ML estimates for materials that may not exist:

Q: What does ML-r2SCAN meta-GGA give for Na2B12H12 (sodium dodecahydro-closo-dodecaborate) (Fm-3, cubic)?
A: The Debye temperature Θ_D based on the mean phonon frequency ⟨ω⟩ is 1886 K.

Task: estimate the ML-r2SCAN+rVV10 result for Cs2HgCl4 (cesium tetrachloromercurate) (P2_13, cubic).
Answer: Debye temperature Θ_D based on the mean phonon frequency ⟨ω⟩ 194 K

Task: estimate the ML-r2SCAN+rVV10 result for Ba4SbNTe (Cmcm, orthorhombic).
Answer: Debye temperature Θ_D based on the mean phonon frequency ⟨ω⟩ 207 K

Task: estimate the ML-r2SCAN meta-GGA result for Ru3Ge8Si5 (Pm-3m, cubic).
Answer: Debye temperature Θ_D based on the mean phonon frequency ⟨ω⟩ 393 K